Estimates, from a fitted model

Columns: ML-estimated bulk modulus B [GPa]; ML-estimated total thermal conductivity [W/(m K)]; ML-estimated volume per atom [Å³ per atom]; ML-estimated modulus of rigidity [gigapascals]; ML-estimated Debye temperature θ_D [K]
La3Ta2VO12 = 123 2.38 13.83 53 373
Te8O3 = 24.3 1.70 26.2 16.7 170
Br11KRb2Sn2W = 12.7 0.393 34.2 6.5 122
YCsF$_4$ = 42.5 1.89 18.49 19.4 259
Co$_3$Cr$_2$Ge$_3$O$_{12}$ = 184 4.45 10.39 80 569
MgTi$_3$C = 124 19.0 15.22 84 553
Ni2DyGe2 = 122 21.4 15.95 49.2 323
GaCsF$_4$ = 33.9 1.65 16.83 19.3 263